README: all listed values are machine-learned estimates of what the stated method would give and should not be cited as calculations or measurements. Some random noise has been added.

If surrogate HSE06 is used for Na substituting for In adjacent to Na at an interstitial site in bixbyite In2O3, the resulting complex binding energy (sum of the two neutral formation energies minus that of the neutral pair) is 3.55 eV.
Here the pair binding energy (energy of the isolated neutral defects minus that of the neutral pair) for one Be atom in place of a host Ge atom immediately neighbouring the Na_Ge substitutional defect in SiGe (F-43m) is given by surrogate HSE06 as 1.4 eV.
In the case of the nearest-neighbour configuration of one Br atom in place of a host Ge atom and a single Ta atom replacing Ge in SiGe, ordered as zinc blende (the real alloy is random), the binding energy (separated minus paired, all defects neutral) from surrogate HSE06 is about 1.3 eV.
Turning to Cd occupying one Zr site paired with La occupying one Zr site at nearest-neighbour distance in HfZrO4 (Pc), the surrogate HSE06 binding energy (separated minus paired, all defects neutral) amounts to about 0.05 eV.
Our surrogate r2SCAN estimate of the relaxed film-substrate work of separation for an overlayer of In(101) on Si2N2O(010) (sinoite structure) with 5.8e14 atoms/cm² of H at the buried interface (remark: not checked against measurements) is about 0.10 J/m2.
The binding energy (separated minus paired, all defects neutral) obtained with surrogate HSE06 for MgO with the Cu-on-Mg substitution sitting right next to a single Na interstitial is about 6.86 eV.
For reference, the surrogate HSE06 pairing energy (isolated neutral defects minus neutral pair, positive if bound) for Mo occupying one Ge site directly beside Cr at a site normally held by Ge in Ge is about 1.8 eV.
In the surrogate r2SCAN description of the Mo/Si(111) interface with the Ta interstitial (remark: an idealized interface), the interface segregation energy (referenced to the dopant inside the semiconductor, negative if the best interface site attracts it) is -3.0 eV.
Surrogate HSE06 puts the association energy (energy released on pairing, with all species neutral) for a substitutional Cl atom directly beside interstitial vanadium in Ge (Fd-3m) at about 2.2 eV.
Next is a single B atom replacing Si as a nearest neighbour of a single Sc interstitial in SiO2 (P3221), where surrogate HSE06 puts the pair dissociation energy (energy needed to split the neutral pair into isolated neutral defects) at 7.61 eV.
Q: What is the surrogate HSE06 pair binding energy for an extra Ni atom between lattice sites and the Pt interstitial side by side in bixbyite In2O3 (remark: all defects neutral)? A: 1.3 eV.
The predicted attachment energy (one extra neutral interstitial joining a neutral cluster, positive if bound) for the Na_i defect attached to a single Mg3V defect in Si (Fd-3m), using surrogate HSE06, is about 2.08 eV.
System: Ru(0001)/O-ended delafossite-type PdCoO2(0001) with 0.29 ML of O between film and substrate (remark: not checked against measurements); functional: surrogate r2SCAN; relaxed separation work: 0.9 J/m2.
In the case of the nearest-neighbour pair of an extra Zr atom between lattice sites and the As-on-Si substitution in silicon, the neutral binding energy (referenced to the two isolated neutral defects, positive if pairing is favoured) from surrogate HSE06 is 0.4 eV.
Our surrogate HSE06 estimate of the binding energy (energy released when two neutral defects form a neutral pair) for one S atom in an interstitial position trapped at a vacancy left by a missing Al atom in zinc-blende AlAs is about 2.73 eV.
If you need the binding energy for the Cd_In substitutional defect paired with the Ba-on-In substitution at nearest-neighbour distance in zinc-blende InP (remark: all defects neutral), surrogate HSE06 gives 0.5 eV.
